Estimated by a model fitted to DFT

When P-6m2 NbN(10-11) on P63/mmc Ti2InN(0001) is calculated with ML-r2SCAN+rVV10, the interfacial work of separation is 4.16 J/m2. We ran ML-r2SCAN+rVV10 on Pnnm CuSe2(010) on Fm-3m TaN(100) and found that its interfacial work of separation is 1.64 J/m2.